Estimates, from a fitted model

For tetragonal Zr$_{0.5}$Cd$_{0.5}$O$_{2}$ (P4$_{2}$/nmc, #137), the room-temperature ML-estimated lattice constant is 0.627 nm.